Estimates for ideal, clean interfaces

hexagonal ScAl₃C₃(101̄2) deposited on hexagonal MoSe₂(0001) by surrogate r2SCAN+rVV10 -> work of separation 0.8 J/m²
rhombohedral KSmS₂(101̄1) deposited on tetragonal Cu₂ZnGeS₄(110) by surrogate r2SCAN+rVV10 -> work of separation 0.6 J/m²
Ir(111)/Sn-ended 211 MAX-type Ti₂SnC(0001) by surrogate r2SCAN+rVV10 (remark: this method has passed no lab check, and failed one on pairs that react) -> work of separation 3.7 J/m²
tetragonal Sn(100) deposited on trigonal BaSb₂O₆(112̄0) by surrogate r2SCAN+rVV10 (remark: this method failed a lab check: work of separation) -> work of separation 1.2 J/m²
Re(0001)/orthorhombic perovskite-type YAlO₃(001) by surrogate r2SCAN+rVV10 (remark: this method failed a lab check: a work of adhesion's change between two substrates) -> work of separation 1.7 J/m²
tetragonal Pt₂Si(112) deposited on rhombohedral PdCoO₂(011̄2) by surrogate r2SCAN+rVV10 -> work of separation 1.9 J/m²
P-3m1 SrMg2As2(0001) on P63mc ZnS(0001)A by surrogate r2SCAN+rVV10 -> work of separation 0.4 J/m²
P42/mnm RuO2(110) on C2/m TiO(20-1) by surrogate r2SCAN+rVV10 -> work of separation 3.9 J/m²
cubic Cu(100) deposited on orthorhombic Ni₂Si(100) by surrogate r2SCAN+rVV10 -> work of separation 3.7 J/m²
Fm-3m Co2FeAl(111) on P-3m1 Ag2F(01-11) by surrogate r2SCAN+rVV10 -> work of separation 2.3 J/m²
cubic ZrOS(110) deposited on cubic MgAl₂O₄(110) by surrogate r2SCAN+rVV10 -> work of separation 1.9 J/m²
orthorhombic GeAsSe(001) deposited on tetragonal SrO₂(001) by surrogate r2SCAN+rVV10 -> work of separation 0.3 J/m²
tetragonal MnPt(101) deposited on rhombohedral GaF₃(0001) by surrogate r2SCAN+rVV10 (remark: this method failed a lab check: work of separation) -> work of separation 1.2 J/m²
RuAl(110)/Ga-ended 211 MAX-type Ti₂GaC(0001) by surrogate r2SCAN+rVV10 (remark: this method has passed no lab check, and failed one on pairs that react) -> work of separation 3.8 J/m²
Rh(111)/fluorite-type SrF₂(111) by surrogate r2SCAN+rVV10 (remark: this method failed a lab check: a work of adhesion's change between two substrates) -> work of separation 0.6 J/m²
tetragonal BAsO₄(100) deposited on tetragonal SrAu₂O₄(112) by surrogate r2SCAN+rVV10 -> work of separation 1.2 J/m²
cubic NdZn(110) deposited on cubic Lu₂O₃(110) by surrogate r2SCAN+rVV10 (remark: this method failed a lab check: work of separation) -> work of separation 1.6 J/m²
Pm-3m K3OI(110) on Fm-3m Cs2SnCl6(110) by surrogate r2SCAN+rVV10 -> work of separation 0.3 J/m²
cubic MgO(100) deposited on cubic BaF₂(111) by surrogate r2SCAN+rVV10 -> work of separation 0.4 J/m²
Pt(001)/scheelite-type PbWO₄(101) by surrogate r2SCAN+rVV10 (remark: this method failed a lab check: a work of adhesion's change between two substrates) -> work of separation 0.8 J/m²
rhombohedral Y₂C(0001) deposited on cubic Na₃OCl(100) by surrogate r2SCAN+rVV10 (remark: this method failed a lab check: work of separation) -> work of separation 1.6 J/m²
Fd-3m ScNi2(111) on F-43m InSb(111)A by surrogate r2SCAN+rVV10 (remark: this method failed a lab check: work of separation) -> work of separation 2.3 J/m²
Fm-3m Cu(111) on I-42d AgInSe2(101) by surrogate r2SCAN+rVV10 (remark: this method failed a lab check: work of separation) -> work of separation 1.5 J/m²
cubic Ca(111) deposited on monoclinic TiO(201̄) by surrogate r2SCAN+rVV10 -> work of separation 1.5 J/m²
TiAl(101)/SiC(101̄0) (4H type) by surrogate r2SCAN+rVV10 (remark: this method failed its lab check) -> work of separation 3.3 J/m²
P-6m2 MoP(10-11) on Cmce Ga(001) by surrogate r2SCAN+rVV10 -> work of separation 2.5 J/m²
orthorhombic Pd₃S(001) deposited on rhombohedral YI₃(0001) by surrogate r2SCAN+rVV10 (remark: this method failed a lab check: work of separation) -> work of separation 0.6 J/m²
Pm-3m TbZn(111) on I-4 Ni3P(110) by surrogate r2SCAN+rVV10 -> work of separation 3 J/m²
hexagonal LaSeF(101̄0) deposited on cubic NbFeSb(100) by surrogate r2SCAN+rVV10 -> work of separation 1.2 J/m²
tetragonal Cu₂ZnSnS₄(001) deposited on cubic K₃OI(100) by surrogate r2SCAN+rVV10 -> work of separation 1.4 J/m²
tetragonal Sr₃Ti₂O₇(001) deposited on tetragonal Ba₂ZrS₄(001) by surrogate r2SCAN+rVV10 -> work of separation 0.5 J/m²
I4/mmm NbPd3(101) on Fm-3m CoSi2(110) by surrogate r2SCAN+rVV10 -> work of separation 3.8 J/m²